{"compound": "TaRh3/BeTe(001) Schottky contact", "method": "ML-r²SCAN", "interfacial energy γ [J/m²]": 1.07}
{"compound": "monoclinic Mg3O5Ta", "space_group": "Cm", "method": "ML-r²SCAN", "me* [mₑ]": 2.13}